ML estimates for possibly hypothetical materials (not first-principles results).

With ML-r2SCAN+U, we obtain for monoclinic SrMgPb2O6 (space group C2/c) an average electron effective mass of 0.36 m_0.